{"formula": "amorphous Ta57Sc43 oxynitride with 37% N", "xc": "ML-r2SCAN", "remark": "a learned potential made the glass", "energy of formation (E_form) [eV per atom]": -2.34}
{"formula": "HfZn3O5", "sg": "Pca2_1", "xc": "ML-r2SCAN", "enthalpy of formation [eV per atom]": -2.30}